Estimates, from a fitted model

For each compound: ML-estimated band-gap energy [eV]; ML-estimated formation enthalpy [eV/atom]; ML-estimated thermal conductivity [W/(m K)]
NaInSe3: 2.0 -0.72 0.85
RbAg5(PSe4)2: 1.8 -0.32 0.241
RbTb2AgTe4: 1.2 -1.31 0.88
C2O3: 4.6 -0.96 4.47
hexagonal Sr2SbN3 (P63mc): 1.8 -0.64 4.50
Sn2SbS1.82Se0.18I3: 1.6 -0.40 0.51
Ag5P(O2I)2: 2.3 -0.91 0.428
C4Cs19H19Hg7P4Se19: 2.1 -0.57 0.446
Cd0.81Mn0.19Te: 1.8 -0.50 1.79
Ni3Te12B6S2Se2: 0.52 -0.16 3.10
CsPbBr2Cl: 2.5 -1.50 0.321
Li2.6K0.4SbO4: 4.5 -2.09 2.55
Dy0.56Lu0.44VO4: 3.6 -3.15 6.6
SrInGaSe4: 2.6 -1.19 0.96
Al0.01In0.99As: 0.41 -0.30 15.8
Al0.95C0.05N: 5.8 -1.57 30.1
MoZn0.2Ni0.8O4: 2.3 -1.79 2.84
Sr2C(NBr)2: 4.7 -1.57 2.03
SbFeO3: 1.9 -1.55 5.1
Be3Bi2(SCl4)2: 3.1 -1.21 0.85
Fe0.3104Y0.0096P2Se4: 1.7 -0.20 2.34
BaV2H8O10: 3.2 -1.71 1.67
BeSe0.98S0.02: 3.9 -0.95 53
K0.75Tl0.25Hg2AsS4: 2.2 -0.43 0.440